| formula | symmetry | method | refractive index |
|---|---|---|---|
| RaTe | Fm-3m | ML-r2SCAN0, of the electrons alone, at long wavelengths | 2.19 |